Estimates for ideal, clean interfaces

When the CuPd(110)/Ti2N(111) interface is calculated with ML-predicted r²SCAN+rVV10 (remark: this method has passed no lab check, and failed one on pairs that react), the ideal work of separation is 3.31 J m⁻².
We ran ML-predicted r²SCAN+rVV10 on a Mo2N(100)/HoHg(100) stack and found that its ideal work of separation is 3.14 J m⁻².
When the Ni(111)/MoO2(−101) interface is calculated with ML-predicted r²SCAN+rVV10 (remark: this method has passed no lab check, and failed one on pairs that react), the ideal work of separation is 1.81 J m⁻².
When a ZrSi(001)/Ti3AlN(111) stack is calculated with ML-predicted r²SCAN+rVV10, the ideal work of separation is 3.42 J m⁻².
We ran ML-predicted r²SCAN+rVV10 on a Ru(0001)/AlInN2(010) [wurtzite (10-10)] stack (remark: this method failed a lab check: work of separation) and found that its ideal work of separation is 2.71 J m⁻².
We ran ML-predicted r²SCAN+rVV10 on Fm-3m LiBr(100) on Pnma YCuS2(100) and found that its ideal work of separation is 0.5 J m⁻².
We ran ML-predicted r²SCAN+rVV10 on a Co2FeSi(110)/MnF2(110) stack (remark: this method failed a lab check: work of separation) and found that its ideal work of separation is 0.89 J m⁻².
We ran ML-predicted r²SCAN+rVV10 on an YSi(010)/Er(0001) stack and found that its ideal work of separation is 1.97 J m⁻².
We ran ML-predicted r²SCAN+rVV10 on Pnma SrNbO3(100) on Pnma YScO3(001) (remark: this method failed a lab check: work of separation) and found that its ideal work of separation is 3.05 J m⁻².
We ran ML-predicted r²SCAN+rVV10 on Fm-3m Co2MnGa(100) on Fm-3m ScSe(100) and found that its ideal work of separation is 2.4 J m⁻².
We ran ML-predicted r²SCAN+rVV10 on a Cr3Si(100)/Mo2N(101) stack and found that its ideal work of separation is 5.46 J m⁻².
When Pmn21 WTe2(001) on Pm-3m NdZn(110) is calculated with ML-predicted r²SCAN+rVV10, the ideal work of separation is 1.19 J m⁻².
When Im-3m Nb(110) on P42/mnm Ti2N(111) is calculated with ML-predicted r²SCAN+rVV10, the ideal work of separation is 4.44 J m⁻².
We ran ML-predicted r²SCAN+rVV10 on a Ti(0001)/Ti4O5(100) stack and found that its ideal work of separation is 3.61 J m⁻².
When P-4m2 InGaAs2(100) [zincblende (110)] on Pnma SrSnO3(001) is calculated with ML-predicted r²SCAN+rVV10, the ideal work of separation is 1.39 J m⁻².
We ran ML-predicted r²SCAN+rVV10 on Fm-3m Mg2Si(110) on Cmc21 Ag2GeS3(110) and found that its ideal work of separation is 1.34 J m⁻².
We ran ML-predicted r²SCAN+rVV10 on Pbca ZnAs(100) on R-3c LaAlO3(01-12) and found that its ideal work of separation is 1.41 J m⁻².
When a Lu(0001)/Ru2Si(001) stack is calculated with ML-predicted r²SCAN+rVV10, the ideal work of separation is 4.15 J m⁻².
We ran ML-predicted r²SCAN+rVV10 on a CsAgO(101)/Ta3N5(001) stack and found that its ideal work of separation is 1.39 J m⁻².
When the Ru(0001)/BaO(110) interface is calculated with ML-predicted r²SCAN+rVV10 (remark: this method failed a lab check: a work of adhesion's change between two substrates), the ideal work of separation is 1.25 J m⁻².
We ran ML-predicted r²SCAN+rVV10 on P-3m1 Sm2O2Se(01-11) on C2/c Bi2Se3O10(100) and found that its ideal work of separation is 0.83 J m⁻².
When a NbP(001)/TmIn3(111) stack is calculated with ML-predicted r²SCAN+rVV10, the ideal work of separation is 3.18 J m⁻².
We ran ML-predicted r²SCAN+rVV10 on a NbRh3(100)/Pt3Si(110) stack and found that its ideal work of separation is 4.76 J m⁻².
When a hexagonal C(0001)/SrCl2(111) stack is calculated with ML-predicted r²SCAN+rVV10 (remark: this method failed a lab check: work of separation), the ideal work of separation is 0.05 J m⁻².